Task: estimate the ML-DFT (r2SCAN) result for intermetallic Ba3ErNi8 (space group #160).
Answer: ħω of the lowest plasmon 9.9 eV

Q: What does ML-DFT (r2SCAN) give for Ca2MgPd4Zn3 (space group P-4m2)?
A: The ħω of the lowest plasmon is 9.6 eV.

Q: What does ML-DFT (r2SCAN) give for RuMoGa2 (space group P4/mmm)?
A: The ħω of the lowest plasmon is 20.7 eV.

Q: What does ML-DFT (r2SCAN) give for intermetallic ScTi5Ga4Ru (space group #139)?
A: The ħω of the lowest plasmon is 16.0 eV.

Task: estimate the ML-DFT (r2SCAN) result for Ni9MgGe2 (space group P4/mmm).
Answer: ħω of the lowest plasmon 17.2 eV

Q: What does ML-DFT (r2SCAN) give for intermetallic CaMgCu (space group #189)?
A: The ħω of the lowest plasmon is 10.2 eV.

Task: estimate the ML-DFT (r2SCAN) result for ScTi4N6 (space group C2/m).
Answer: ħω of the lowest plasmon 4.4 eV

Q: What does ML-DFT (r2SCAN) give for YGa14FeAg4Sb (space group Pnma)?
A: The ħω of the lowest plasmon is 13.6 eV.

Q: What does ML-DFT (r2SCAN) give for the neptunium titanium sulfide Np2Ti3S2 (space group #12)?
A: The ħω of the lowest plasmon is 17.6 eV.

Q: What does ML-DFT (r2SCAN) give for intermetallic Pr2Au2Sn3 (space group #63)?
A: The ħω of the lowest plasmon is 12.8 eV.

Task: estimate the ML-DFT (r2SCAN) result for the lutetium copper zinc germanide Lu2Cu4ZnGe3 (space group #115).
Answer: ħω of the lowest plasmon 15.6 eV

Q: What does ML-DFT (r2SCAN) give for Ce12In2P4S3O3 (space group P1)?
A: The ħω of the lowest plasmon is 13.2 eV.

Q: What does ML-DFT (r2SCAN) give for intermetallic Ti6WRu (space group #139)?
A: The ħω of the lowest plasmon is 11.8 eV.

Task: estimate the ML-DFT (r2SCAN) result for intermetallic Cu3Ni42PdRu2 (space group #38).
Answer: ħω of the lowest plasmon 10.5 eV

Task: estimate the ML-DFT (r2SCAN) result for the scandium silver antimonide Sc6Ag5Sb (space group #65).
Answer: ħω of the lowest plasmon 11.9 eV

Task: estimate the ML-DFT (r2SCAN) result for Y5OS4 (space group Immm).
Answer: ħω of the lowest plasmon 2.7 eV

Task: estimate the ML-DFT (r2SCAN) result for the yttrium ruthenium germanide YRuGe2 (space group #62).
Answer: ħω of the lowest plasmon 17.4 eV

Task: estimate the ML-DFT (r2SCAN) result for Nb6Ru2Cu (space group C2/m).
Answer: ħω of the lowest plasmon 14.1 eV

Task: estimate the ML-DFT (r2SCAN) result for intermetallic Sm2Rh3PdSn4 (space group #115).
Answer: ħω of the lowest plasmon 13.9 eV

Q: What does ML-DFT (r2SCAN) give for intermetallic Hf4Pd3Al (space group #123)?
A: The ħω of the lowest plasmon is 13.7 eV.

Task: estimate the ML-DFT (r2SCAN) result for Sc2HfPt3Si4 (space group R3m).
Answer: ħω of the lowest plasmon 18.3 eV

Task: estimate the ML-DFT (r2SCAN) result for intermetallic La2Ag4Ga3Sc (space group #115).
Answer: ħω of the lowest plasmon 11.9 eV

Task: estimate the ML-DFT (r2SCAN) result for the titanium chromium cobalt germanide Ti4CrCo10Ge5 (space group #166).
Answer: ħω of the lowest plasmon 19.2 eV

Task: estimate the ML-DFT (r2SCAN) result for intermetallic EuLiPd (space group #194).
Answer: ħω of the lowest plasmon 8.5 eV

Task: estimate the ML-DFT (r2SCAN) result for intermetallic La3Cu2Al7 (space group #166).
Answer: ħω of the lowest plasmon 13.5 eV

Task: estimate the ML-DFT (r2SCAN) result for intermetallic Sr3Ag2Al4 (space group #12).
Answer: ħω of the lowest plasmon 10.7 eV

Task: estimate the ML-DFT (r2SCAN) result for intermetallic TiRhGa4 (space group #51).
Answer: ħω of the lowest plasmon 15.7 eV

Q: What does ML-DFT (r2SCAN) give for Mg3ZrIr2 (space group Amm2)?
A: The ħω of the lowest plasmon is 13.7 eV.

Task: estimate the ML-DFT (r2SCAN) result for the hafnium nitride Hf3N2 (space group #164).
Answer: ħω of the lowest plasmon 17.5 eV

Task: estimate the ML-r²SCAN+rVV10 result for the bismuth tin selenide BiSnSe (space group #139).
Answer: ħω of the lowest plasmon 15.3 eV

Q: What does ML-DFT (r2SCAN) give for intermetallic Mg2AuSn (space group #194)?
A: The ħω of the lowest plasmon is 12.3 eV.

Q: What does ML-DFT (r2SCAN) give for intermetallic PdRuSc4 (space group #51)?
A: The ħω of the lowest plasmon is 12.0 eV.